Estimates from a network trained on simulations for real and hypothetical materials

According to ML-r2SCAN+rVV10 with HSE06 band edges, a beryllium-on-germanium antisite in tetragonal Be2GeS4 [I-4, no. 82] (in the growth that favours it most) (remark: further charges may be stable) has an energy of defect formation with the Fermi level at the gap centre of 1.29 eV.
According to ML-r2SCAN with HSE06 band edges, N on O's site in Sr2SiO4 [P21/c] (in the growth that favours it most) (remark: further charges may be stable) has an energy of defect formation with the Fermi level at the gap centre of 1.47 eV.
According to ML-r2SCAN+rVV10 with HSE06 band edges, a vacant lithium site in cubic Al7MgLiP8 [F-43m, no. 216] (in the growth that favours it most) (remark: further charges may be stable) has an energy of defect formation with the Fermi level at the gap centre of 0.96 eV.
At the ML-r2SCAN with HSE06 band edges level, a vacant barium site in orthorhombic GaNdBaO4 [Pnma, no. 62] (in the growth that favours it most) (remark: further charges may be stable) shows an energy of defect formation with the Fermi level at the gap centre of 0.82 eV.
According to ML-r2SCAN with HSE06 band edges, a hydrogen interstitial defect in monoclinic Ti5RaO11 [P21/c, no. 14] (in the growth that favours it most) (remark: further charges may be stable) has an energy of defect formation with the Fermi level at the gap centre of -0.35 eV.
At the ML model of the study of a defect (r2SCAN, against HSE06's band edges, with one trapped carrier's self-interaction removed) level, Ge on La's site in La2S3 [Pnma] (remark: further charges may be stable) shows a formation energy of the defect with the Fermi level at mid-gap, under growth conditions that favour it of 1.32 eV.
According to ML-r2SCAN with HSE06 band edges, a carbon dopant on an oxygen site in monoclinic PtCoY2O6 [P21/c, no. 14] (in the growth that favours it most) (remark: further charges may be stable) has an energy of defect formation with the Fermi level at the gap centre of 7.79 eV.
At the ML-r2SCAN with HSE06 band edges level, Nd on Sr's site in Sr2BiTaO6 [I4/m] (in the growth that favours it most) (remark: further charges may be stable) shows an energy of defect formation with the Fermi level at the gap centre of 0.48 eV.
According to ML-r2SCAN+rVV10 with HSE06 band edges, a hydrogen interstitial defect in monoclinic SiSeO [P21/c, no. 14] (in the growth that favours it most) (remark: further charges may be stable) has an energy of defect formation with the Fermi level at the gap centre of 1.92 eV.
According to ML-r2SCAN with HSE06 band edges, interstitial sodium in monoclinic LaNaTe2 [P21/m, no. 11] (in the growth that favours it most) (remark: further charges may be stable) has an energy of defect formation with the Fermi level at the gap centre of -0.24 eV.
At the ML-r2SCAN with HSE06 band edges level, a vacant yttrium site in rhombohedral AgYO2 [R-3m, no. 166] (in the growth that favours it most) (remark: further charges may be stable) shows an energy of defect formation with the Fermi level at the gap centre of 2.89 eV.
According to ML-r2SCAN with HSE06 band edges, a vacant gallium site in rhombohedral Ga2Zn2CaP4 [R-3m, no. 166] (in the growth that favours it most) (remark: further charges may be stable) has an energy of defect formation with the Fermi level at the gap centre of 1.12 eV.
At the ML-r2SCAN with HSE06 band edges level, a zirconium dopant on an erbium site in orthorhombic Ag2ErTbSe4 [Cmm2, no. 35] (in the growth that favours it most) (remark: further charges may be stable) shows an energy of defect formation with the Fermi level at the gap centre of 0.92 eV.
At the ML model of the study of a defect (r2SCAN, against HSE06's band edges) level, a hydrogen interstitial defect in rhombohedral InY3O6 [R-3, no. 148] (remark: further charges may be stable) shows a formation energy of the defect with the Fermi level at mid-gap, under growth conditions that favour it of 0.90 eV.
According to ML-r2SCAN with HSE06 band edges, interstitial oxygen in tetragonal Bi3O2SeSI [P4nc, no. 104] (in the growth that favours it most) (remark: further charges may be stable) has an energy of defect formation with the Fermi level at the gap centre of 1.62 eV.
At the ML-r2SCAN+rVV10 with HSE06 band edges level, a zinc dopant on a sulfur site in cubic HgS [F-43m, no. 216] (in the growth that favours it most) (remark: further charges may be stable) shows an energy of defect formation with the Fermi level at the gap centre of 0.55 eV.
At the ML-r2SCAN with HSE06 band edges level, Er on Ca's site in Ca2ThSi8O20 [I422] (in the growth that favours it most) (remark: further charges may be stable) shows an energy of defect formation with the Fermi level at the gap centre of -0.53 eV.
According to an ML model of the study of a defect (r2SCAN, against HSE06's band edges), a copper interstitial defect in cubic ordered Hg0.75Zn0.25S [P-43m, no. 215] (remark: further charges may be stable) has a formation energy of the defect with the Fermi level at mid-gap, under growth conditions that favour it of 0.26 eV.
At the ML-r2SCAN+rVV10 with HSE06 band edges level, a vacant barium site in monoclinic CuYBaS3 [P21/m, no. 11] (in the growth that favours it most) (remark: further charges may be stable) shows an energy of defect formation with the Fermi level at the gap centre of 0.63 eV.
At the ML-r2SCAN with HSE06 band edges level, a lanthanum dopant on a barium site in monoclinic Ga2Ba4O7 [P21/c, no. 14] (in the growth that favours it most) (remark: further charges may be stable) shows an energy of defect formation with the Fermi level at the gap centre of -0.76 eV.
At the ML-r2SCAN with HSE06 band edges level, Cl on O's site in SrZnO2 [Pnma] (in the growth that favours it most) (remark: further charges may be stable) shows an energy of defect formation with the Fermi level at the gap centre of 1.00 eV.
At the ML-r2SCAN with HSE06 band edges level, Zr on La's site in BaLa2BeO5 [I4/mcm] (in the growth that favours it most) (remark: further charges may be stable) shows an energy of defect formation with the Fermi level at the gap centre of 0.38 eV.
According to ML-r2SCAN with HSE06 band edges, Nd vacancy in SrNdGaO4 [P212121] (in the growth that favours it most) (remark: further charges may be stable) has an energy of defect formation with the Fermi level at the gap centre of 1.71 eV.
At the ML-r2SCAN+rVV10 with HSE06 band edges level, Ba on Cs's site in Cs6Ni3Sb2P4 [Cmcm] (in the growth that favours it most) (remark: further charges may be stable) shows an energy of defect formation with the Fermi level at the gap centre of 0.65 eV.